Estimates, from a fitted model

# ML-estimated static dielectric constant; ML-estimated bulk modulus B [gigapascals]
Ca3CuO4 13 115
CaAgAsO4 (Cmcm, No. 63) 10 82
Ba2Ho0.4Er0.6NbCe0.018O6.036 39 144
Na9Al4Gd2FeO15 9 84
ZnTi4Cu3O12 110 201
Mg0.18Co0.82O 14 171
Ba14LaNbSe9S9 14 40.9
PbTi0.83Hf0.17O3 (P4mm, No. 99) 140 76
MoO2F2 8 22.3
CsAgMoO4 7.7 29.3
CaSbH4BrO6 8 43.7
Na1.44Ag0.56MoO4 8 53
SmTiSbO6 21 145
Cr2PtF8 5.6 34.4
Eu2HfZnO6 21 162
YTa0.92TiSb0.08O6 29 154
CoMoSeO6 11 55
Nb4FeCoSe12 18 53
LiPSF4 5.2 12.3
PbTi0.8Sn0.2O3 (P4mm, No. 99) 220 79
SrAs0.5P0.5O2N 10 80
TbSbSi2SeO10 9 74
Nd6TeO12 17 149
BaH7N3Mo3C3O3 7.8 30.1